Surrogate-model predictions for materials that may not exist (not calculations).

formula; space group; method; energy of formation [eV per atom]
MgAg2O4; I4_1/amd, tetragonal; ML-r²SCAN+U; -0.9
V3NiSi3; P-3m1, trigonal; ML-r2SCAN meta-GGA; -0.5